Surrogate-model predictions

With surrogate r2SCAN+rVV10, we obtain for Al(001) on MgF2(101) (remark: this method failed a lab check: a work of adhesion's change between two substrates) a work of separation W_sep of 0.34 J m⁻².
With surrogate r2SCAN+rVV10, we obtain for KZnF3(110) (Pm-3m)/CaF2(110) (Fm-3m) a work of separation W_sep of 0.83 J m⁻².